Surrogate-model predictions

polar orthorhombic HfO2, Mo_Hf-Zr_Hf complex | ML-HSE06 (remark: shallow levels aren't counted) | thermodynamic charge transition level (-1/-2) from the valence band 5.18 eV
wurtzite ZnO (P63mc), one Cu atom in an interstitial position adjacent to the V_Zn defect | ML-predicted HSE06 (remark: shallow levels aren't counted) | 0/-1 thermodynamic level below the CBM 0.66 eV
bixbyite Sc2O3, In on Sc's site next to Lu on Sc's site | ML-estimated HSE06 | binding energy of the +1 complex 0.06 eV
monoclinic ZrO2 (P21/c), In_Zr-Mg_Zr pair | ML-estimated HSE06 (remark: shallow levels aren't counted) | CBM-referenced depth of ε(+1/0) 4.64 eV